README: all listed values are machine-learned estimates of what the stated method would give and should not be cited as calculations or measurements. Some random noise has been added.

For the Te–Al complex (Te(O)–Al(Hf)) in monoclinic HfO2 (P2_1/c, monoclinic), the E_bind (positive = bound) for neutral pair from neutral constituents at the ML-HSE06 level of theory is 1.85 eV.
Note on interstitial Mn at the junction of Cr3Ge and Ge(111) (remark: an idealized interface): interface segregation energy (referenced to the dopant inside the semiconductor, negative if the best interface site attracts it) with ML-r²SCAN is about -3.9 eV.
The ML-HSE06 value of the pair binding energy for neutral pair from neutral constituents (energy released on pairing) for the N-Sb pair (N_i–Sb_O) in ceria (CeO2) is 0.57 eV.
This section concerns a single B atom replacing Ge at the plane of contact between Sn and Ge(100) (remark: an idealized interface), whose minimum segregation energy (interface minus semiconductor interior, at the most favourable site) in ML-r²SCAN is -0.51 eV.
Result for the Cu(001)/baddeleyite-structured HfO2(-111) stack with an amount of B equivalent to 1/3 ML between the layers (remark: not checked against measurements), ML-r²SCAN level, work of separation: 0.99 J/m^2.
ML-HSE06 | the Na-Mo pair (Na_Ge–Mo_i) in diamond-cubic Ge (Fd-3m) | binding energy (positive if bound) for neutral pair from neutral constituents | 2.2 eV
In ML-r²SCAN, the solute segregation energy (energy with the dopant at its preferred interface site less that with it in the semiconductor) associated with the B_Si substitutional defect at the interface between CoSi and SiGe(100) (remark: an idealized interface) is about -0.1 eV.
With ML-HSE06, the binding energy (positive if they attract) (between neutral defects) for the Sb–Zn complex (Sb_O–Zn_i) in B4 zinc oxide is 1.7 eV.
Checked the ML-HSE06 binding energy for neutral defects (> 0 is attractive) for the $\mathrm{W_{i}}$–$\mathrm{Bi_{S}}$ center in cubic ZnS and got 3.09 eV.
Evaluating the Eb for neutral pair from neutral constituents (positive means attraction) for the Cr–Fe complex (Cr_Si–Feᵢ) in zircon (ZrSiO₄) with ML-HSE06 gives 4.2 eV.
The entry for interstitial O next to interstitial Zn in zinc-blende SiGe (F-43m, an ordered alloy) records the ML-HSE06 complex binding energy (neutral pair from neutral constituents, positive = bound) as 1.0 eV.
Next is NiAl(110) deposited over Ti impurities at 9.7e14 cm⁻² on Ni2Si(210) (remark: this method has passed no lab check, and failed one on pairs that react), where ML-r²SCAN+rVV10 puts the interfacial work of separation at 4.0 J/m^2.
When the complex formed when a single Cu interstitial joins the N4V complex in diamond-cubic Ge (remark: all defects neutral) is treated with ML-HSE06, the binding energy of the added interstitial is about 1.55 eV.
For a system consisting of an interface holding 1.9e14 S atoms per square centimetre between Pt(001) and α-cristobalite-structured SiO2(111) (remark: this method failed a lab check: a work of adhesion's change between two substrates), the ML-r²SCAN+rVV10 relaxed separation energy per unit area is 0.6 J/m^2.
The ML-HSE06 functional places the association energy for neutral pair from neutral constituents (positive if bound) for a Hf–Fe defect pair (Hf_i–Fe_W) in tungstenite (tungsten disulphide) (P63/mmc, no. 194) at 2.0 eV.
